Approximate values: calculated results with some random noise added.

The activation energy of diffusion that approximate r2SCAN assigns to the vanadium–vacancy pair moving on the gold sublattice in gold (Au) is 0.94 eV.
If approximate HSE06 is used for a zinc atom occupying a gallium lattice site neighboring a silicon atom occupying a gallium lattice site in gallium nitride (GaN), the resulting binding energy (positive if they attract) (between neutral defects) is 3.47 eV.
Approximate r2SCAN puts the migration barrier (within the (0 0 1) plane) for the sodium–vacancy pair moving on the beryllium sublattice in wurtzite beryllium oxide (P63mc, No. 186, -3 charge state) (remark: The guest and the vacancy have formal charges of one sign, so they may repel, and be kept together only by the definition) at 1.9 eV.
The approximate r2SCAN result for the free energy of segregation to grain boundaries of a solid solution of niobium in gold at a temperature of 500 K is -0.11 eV.
